Crystal; Symmetry; Case; Method; Remark; Result
non-crystalline Te0.68Si0.19Ge0.13; -; -; ML-r²SCAN+D3; a learned potential made the glass; formation energy 0.04 eV/atom
Ga3MgCs; I4mm; (107) facet; ML-r²SCAN+rVV10; -; surface energy 0.58 J/m²
La3Si4Ag3B2O17; C2/c; -; ML-r²SCAN+U; -; electron effective mass 0.61 electron masses
Mg2Co2Ga; Immm; -; ML-r²SCAN; -; shear modulus 44.7 GPa
La3Y4Al2In5Ga4; Cmcm; -; ML-r²SCAN; -; shear modulus 43.5 GPa
Al4Zn4CdMg3Na4S16; I-4; -; ML-r²SCAN; -; electron effective mass 0.30 electron masses
non-crystalline As0.46Se0.36Ge0.18; -; -; ML-r²SCAN with HSE06's shift; "a learned potential made the glass; this method failed a lab check"; estimated Tauc gap 1.16 eV
1L-phosphorene supported on Cu(100); -; -; ML-r²SCAN+rVV10 with HSE06 band edges; this method failed a lab check; electron barrier 0.42 eV
PbMg(BO3)2; R-3; -; ML-r²SCAN; -; electron effective mass 0.83 electron masses
Y5N3Te3; Cmcm; -; ML-r²SCAN; -; bulk modulus 69 GPa
GaSb0.5As0.5/Al0.1875Ga0.8125As0.5625Sb0.4375 interface on InP(001); -; -; ML-HSE06+SOC; this method failed a lab check; hole barrier from the first layer into the second 0.11 eV
non-crystalline Ge0.54Sn0.26Zn0.2O1.8; -; -; ML-r²SCAN+rVV10; a learned potential made the glass; Young's modulus 82 GPa
BiScB2O6; R-3; N substitutional on O, in the growth that favours it most; ML-r²SCAN with HSE06 band edges; further charges may be stable; formation energy with Fermi level in mid gap 2.55 eV
Ge0.875Si0.125/Ge0.4375Si0.5625 interface on Si(110); -; -; ML-HSE06+SOC; this method failed a lab check; hole barrier from the first layer into the second 0.48 eV
Na(110) on CaSnO3(001) (orthorhombic perovskite structure); -; -; ML-r²SCAN+rVV10; this method failed a lab check; work of separation 1.36 J/m²
N6H15Ta2Cl7; Cmcm; -; ML-r²SCAN+rVV10; -; formation energy -0.87 eV per atom
Mg2CdZn2Se5; Cmc21; (310) surface; ML-r²SCAN+rVV10; -; surface energy 0.53 J/m²
CaSi2O5; Pbam; (011) facet; ML-r²SCAN; -; ionization energy 6.74 eV
non-crystalline Si0.49Ti0.41Y0.1O1.95; -; -; ML-r²SCAN; a learned potential made the glass; formation energy -3.04 eV/atom
InMn8; R-3; (10-10) facet; ML-r²SCAN; -; surface energy 1.45 J/m²
CaZrV2O8; I-4m2; Ho on Ca's site; ML-HSE06; "further charges may be stable; 4f levels left out"; transition level above valence band (+1/0) 3.53 eV
Sr5Al16Ga2Si2Au8; P-42m; (001) surface; ML-r²SCAN; -; work function 2.82 eV
RbTaO3; P-31c; -; ML-r²SCANh; -; electronic permittivity 3.31
stack with a mixed oxide of tin (75%) and boron (25%) between amorphous SiO2 and amorphous HfO2; -; -; ML-r²SCAN; "a learned potential made the glass; this method failed a lab check; the HfO2 is largely crystalline"; threshold shift -0.041 V
Au4In; P213; (110) surface; ML-r²SCAN; -; work function 4.75 eV
Rh3Sc4Ca2NaK2S15; P-1; -; ML-r²SCAN+rVV10; -; estimated band gap 0.78 eV
Ag2SiS3(10-1) (P2_1/c)/YTaO4(001) (P2/c); -; -; ML-r²SCAN+rVV10 with HSE06 band edges; -; valence offset (film less substrate) 2.75 eV
Bi6La4Se9S6; P42_12; (201) facet; ML-r²SCAN+rVV10; -; ionization energy 5.28 eV
Cu3Au(111)/trigonal boria-type B2O3(01−11); -; -; ML-r²SCAN+rVV10; this method failed a lab check; work of separation 0.34 J/m²
Fe3Ta4Mg2Fr3O18; Cmc2_1; O self-interstitial; ML-HSE06; further charges may be stable; transition level above valence band (+1/0) 1.09 eV
non-crystalline strontium aluminum yttrium boron oxynitride (Sr0.41Al0.34Y0.19B0.06O0.309N0.657); -; -; ML-r²SCAN+rVV10; a learned potential made the glass; formation energy -1.96 eV/atom
NbP(101) (I4_1md) on top of ZnO(10-10) (P6_3mc); -; -; ML-r²SCAN+rVV10; this method failed a lab check; work of separation 1.85 J/m²